AgVMoTeO8 (P2/c, no. 13) by ML-r2SCAN → κ_min 0.766 W/m·K
InGe2Te4 (R-3m, no. 166) by ML-r2SCAN+rVV10 (remark: probably metallic, and in good metals electrons carry most of the heat) → κ_min 0.352 W/m·K
Mg6Sn2Ge (Immm, no. 71) by ML-r2SCAN → κ_min 0.803 W/m·K
Pb4La2O7 (P-1, no. 2) by ML-r2SCAN+rVV10 → κ_min 0.431 W/m·K
PdTiO4 (I41md, no. 109) by ML-r2SCAN → κ_min 1.81 W/m·K
ordered Mg0.5Zn0.5Te (R3m, no. 160) by ML-r2SCAN+rVV10 → κ_min 0.435 W/m·K
NiRuNb2 (P4/mmm, no. 123) by ML-r2SCAN (remark: probably metallic, and in good metals electrons carry most of the heat) → κ_min 1.01 W/m·K
B2TiSn (I4/mmm, no. 139) by ML-r2SCAN (remark: probably metallic, and in good metals electrons carry most of the heat) → κ_min 1.46 W/m·K
Sr2CaZn6 (P6/mmm) by ML-r2SCAN (remark: probably metallic, and in good metals electrons carry most of the heat) → κ_min 0.500 W/m·K
YScMg2Ge4 (R-3m, no. 166) by ML-r2SCAN (remark: probably metallic, and in good metals electrons carry most of the heat) → κ_min 0.752 W/m·K
Rh2IrSb (I4/mmm, no. 139) by ML-r2SCAN (remark: probably metallic, and in good metals electrons carry most of the heat) → κ_min 0.97 W/m·K
CuC4ONH7F (C2/m) by ML-r2SCAN+rVV10 → κ_min 0.87 W/m·K
Co2Ni9V (P4/mmm, no. 123) by ML-r2SCAN (remark: probably metallic, and in good metals electrons carry most of the heat) → κ_min 1.50 W/m·K
KNaAgSeCl (Cmc21, no. 36) by ML-r2SCAN+rVV10 → κ_min 0.455 W/m·K
La3LuP4 (Cmmm, no. 65) by ML-r2SCAN+rVV10 (remark: probably metallic, and in good metals electrons carry most of the heat) → κ_min 0.708 W/m·K
FeAg3 (P63/mmc, no. 194) by ML-r2SCAN (remark: probably metallic, and in good metals electrons carry most of the heat) → κ_min 0.649 W/m·K
BaLaAgSe3 (Cmcm) by ML-r2SCAN+rVV10 → κ_min 0.423 W/m·K
CsYGeSe3 (P21/m, no. 11) by ML-r2SCAN+rVV10 → κ_min 0.380 W/m·K
Y4SnPd4Se3S4 (Pmm2) by ML-r2SCAN → κ_min 0.670 W/m·K
ZrV4Al (Cmmm) by ML-r2SCAN (remark: probably metallic, and in good metals electrons carry most of the heat) → κ_min 1.11 W/m·K
Ca2SiSe2S2 (P21/m, no. 11) by ML-r2SCAN+rVV10 → κ_min 0.656 W/m·K
NpO2 (C2/m, no. 12) by ML-r2SCAN → κ_min 0.97 W/m·K
CaAlGe3 (Fmm2, no. 42) by ML-r2SCAN (remark: probably metallic, and in good metals electrons carry most of the heat) → κ_min 0.637 W/m·K
LaRhSi (Pnma) by ML-r2SCAN (remark: probably metallic, and in good metals electrons carry most of the heat) → κ_min 0.664 W/m·K
Cu2AlLa2S (Cc) by ML-r2SCAN+rVV10 (remark: probably metallic, and in good metals electrons carry most of the heat) → κ_min 0.627 W/m·K
Hf3Ni2Si4 (C2/m) by ML-r2SCAN (remark: probably metallic, and in good metals electrons carry most of the heat) → κ_min 1.06 W/m·K
Al3Cr2In2Pd2 (C2/m, no. 12) by ML-r2SCAN (remark: probably metallic, and in good metals electrons carry most of the heat) → κ_min 0.87 W/m·K
BaPd3Ge (Imma, no. 74) by ML-r2SCAN (remark: probably metallic, and in good metals electrons carry most of the heat) → κ_min 0.526 W/m·K
Mn3(P2O7)2 (P1) by ML-r2SCAN+U → κ_min 1.10 W/m·K
Sc3GaTe6 (Cmc21, no. 36) by ML-r2SCAN+rVV10 → κ_min 0.456 W/m·K
NiSnF6 (Fm-3m, no. 225) by ML-r2SCAN → κ_min 1.15 W/m·K
La2RhGa2 (C2/m, no. 12) by ML-r2SCAN (remark: probably metallic, and in good metals electrons carry most of the heat) → κ_min 0.457 W/m·K